Neural-network predictions for known or invented materials

When monoclinic BaMgSn2Se6 in C2/m (for T = 300 K) is calculated with ML-r²SCAN+rVV10, the four-phonon share of heat-carrying phonon scattering in per cent is 12.
We ran ML-DFT-r2SCAN on trigonal HgMnS2 in P3m1 (for T = 300 K) and found that its four-phonon share of heat-carrying phonon scattering in per cent is 36.
We ran ML-DFT-r2SCAN on monoclinic K2ZrSe3 in C2/m (for T = 300 K) and found that its four-phonon share of heat-carrying phonon scattering in per cent is 10.
When cubic NaBiSe2 in Fd-3m (for T = 300 K) is calculated with ML-r²SCAN+rVV10, the four-phonon share of heat-carrying phonon scattering in per cent is 12.
When rhombohedral YCr(BO3)2 in R-3 (for T = 300 K) is calculated with ML-r²SCAN+U, the four-phonon share of heat-carrying phonon scattering in per cent is 4.2.
When trigonal Cu2FeNiO4 in P-3m1 (for T = 300 K) is calculated with ML-r²SCAN+U, the four-phonon share of heat-carrying phonon scattering in per cent is 12.
When monoclinic CaN in C2/m (for T = 300 K) is calculated with ML-DFT-r2SCAN, the four-phonon share of heat-carrying phonon scattering in per cent is 6.
We ran ML-r²SCAN+rVV10 on trigonal RbCaScTe6Br3Cl9 in P-31c (for T = 300 K) and found that its four-phonon share of heat-carrying phonon scattering in per cent is 20.
We ran ML-r²SCAN+rVV10 on monoclinic ordered LiAlSe1.5S0.5 in C2 (for T = 300 K) and found that its four-phonon share of heat-carrying phonon scattering in per cent is 10.
When Hg(NO3)2 in P42/nmc (at 300 K) is calculated with ML-DFT-r2SCAN, the four-phonon share of heat-carrying phonon scattering in per cent is 32.
When orthorhombic CuInI2 in Pna21 (for T = 300 K) is calculated with ML-DFT-r2SCAN, the four-phonon share of heat-carrying phonon scattering in per cent is 22.
We ran ML-DFT-r2SCAN on Ba3SiSe5 in P63mc (at 300 K) and found that its four-phonon share of heat-carrying phonon scattering in per cent is 10.
When monoclinic Ca5SnO6 in C2/m (for T = 300 K) is calculated with ML-r²SCAN+U, the four-phonon share of heat-carrying phonon scattering in per cent is 13.
We ran ML-r²SCAN+U on orthorhombic MgFeMoO4 in Imma (for T = 300 K) and found that its four-phonon share of heat-carrying phonon scattering in per cent is 3.4.
When monoclinic MnEr2S4 in C2/m (for T = 300 K) is calculated with ML-DFT-r2SCAN, the four-phonon share of heat-carrying phonon scattering in per cent is 9.
When monoclinic KSbS2 in C2/c (for T = 300 K) is calculated with ML-DFT-r2SCAN, the four-phonon share of heat-carrying phonon scattering in per cent is 12.
We ran ML-r²SCAN+rVV10 on Ba28SiSb7Te7As7O2 in P-1 (at 300 K) and found that its four-phonon share of heat-carrying phonon scattering in per cent is 10.
When tetragonal CdBeSe2 in I-42d (for T = 300 K) is calculated with ML-r²SCAN+rVV10, the four-phonon share of heat-carrying phonon scattering in per cent is 10.
We ran ML-DFT-r2SCAN on tetragonal La3MnYS7 in I-4m2 (for T = 300 K) and found that its four-phonon share of heat-carrying phonon scattering in per cent is 11.
When rhombohedral Mg8Co3O11 in R-3m (for T = 300 K) is calculated with ML-r²SCAN+U, the four-phonon share of heat-carrying phonon scattering in per cent is 6.
We ran ML-DFT-r2SCAN on Cs2Mg(SCN)4·2H2O in C2/c (at 300 K) and found that its four-phonon share of heat-carrying phonon scattering in per cent is 26.
We ran ML-r²SCAN+rVV10 on monoclinic KTbZn2TeS3 in P21 (for T = 300 K) and found that its four-phonon share of heat-carrying phonon scattering in per cent is 12.
When tetragonal Rb2ZnF4 in I4/mmm (for T = 300 K) is calculated with ML-r²SCAN+U, the four-phonon share of heat-carrying phonon scattering in per cent is 12.
When monoclinic MgB2F8 in P21/c (for T = 300 K) is calculated with ML-DFT-r2SCAN, the four-phonon share of heat-carrying phonon scattering in per cent is 28.